Machine-learning estimates, not calculations

compound & symmetry & system & functional & result \\
\hline
baddeleyite-type HfO2 & - & Ni interstitial next to a Sc atom occupying a Hf lattice site (Ni_i–Sc_Hf) & ML-predicted HSE06 & binding energy of the complex for Sc_Hf′ + Ni_i••• -> (Sc_Hf–Ni_i)•• (> 0 is attractive) 1.18 eV \\
4H-SiC & P63mc & Ga on Si's site next to vanadium (V, which isn't a vacancy) on Si's site & estimated HSE06 & binding energy of the complex for neutral pair from neutral constituents (> 0 is attractive) 1.47 eV \\
alpha-quartz SiO2 & - & Sr atom occupying a Si lattice site next to a Sn atom occupying a Si lattice site (SrSi–SnSi) & estimated HSE06 & binding energy of the complex for Fermi energy at the conduction band edge (> 0 is attractive) -1.51 eV \\
alpha-Al2O3 & - & Y atom occupying an Al lattice site next to a S atom occupying an O lattice site (YAl–SO) & ML-predicted HSE06 & binding energy of the complex for S_O•• + Y_Al× -> (S_O–Y_Al)•• (> 0 is attractive) 0.79 eV \\